ML-r2SCAN+rVV10 gives Sm2MgGeTePtBr14 in P-1 an E_f of -1.29 eV/atom.